Crystal & Space group & System & Theory & Remark & Result \\
\hline
Fm-3m Ag(100) on Fm-3m NaCl(100) & - & - & ML-r2SCAN+rVV10 with HSE06 band edges & this method failed a lab check & electron barrier 2.55 eV \\
YSc₃B₈O₁₈ & C2, monoclinic & - & ML-r2SCAN & - & mean electron effective mass 16.5 electron masses \\
NaPb₃SiS₄Br₃ & P6₃, hexagonal & - & ML-HSE06 & - & formation energy -0.93 eV per atom \\
RbNb₂Cr₄ & Amm2, orthorhombic & (100) face & ML-r2SCAN & - & work function 2.16 eV \\
RbK2NaI4 & P2/m & - & ML-r2SCAN+rVV10 & - & hole mass 2.47 m_e \\
Pb(111) on SrMoO4(112) (scheelite structure) & - & - & ML-r2SCAN+rVV10 with HSE06 band edges & - & electron barrier 0.96 eV \\
non-crystalline silicon germanium oxynitride (Ge/(Si+Ge) = 0.17, N/(N+O) = 0.15) & - & - & ML-r2SCAN+rVV10 & a learned potential made the glass & formation energy -2.43 eV/atom \\
Hf₃V₈W & P3m1, trigonal & (01-12) face & ML-r2SCAN & - & surface energy 2.44 J/m² \\
non-crystalline tantalum silicon oxynitride (Si/(Ta+Si) = 0.39, N/(N+O) = 0.05) & - & - & ML-r2SCAN & a learned potential made the glass & static dielectric constant 11.1 \\
LiSr₂AlSb₂S & P-1, triclinic & neutral missing S atom, sulfur chemical potential at its upper limit & ML-r2SCAN & - & formation energy 5.01 eV \\
Cr₃Si on an AlP(110) substrate & - & - & ML-r2SCAN & - & interface energy 2.08 J/m² \\
trigonal Te(10-10) with a cubic PbS(110) overlayer, lattice match 2 & - & - & ML-r2SCAN+rVV10 & this method failed a lab check & work of separation 0.40 J/m² \\
Nb₂Se₃ on a BeTe(001) substrate & - & - & ML-r2SCAN & - & interface energy 0.66 J/m² \\
RuIrSn₈ & P312, trigonal & - & ML-r2SCAN & - & predicted band gap 0.00 eV \\
amorphous Ge37As63 & - & - & ML-r2SCAN+rVV10 & a learned potential made the glass & density 5.00 g/cm³ \\
foordite tin niobate & - & interstitial H atom, in the growth limit that most favours this defect & ML-r2SCAN with HSE06 band edges & further charges may be stable & formation energy with Fermi level in mid gap 0.54 eV \\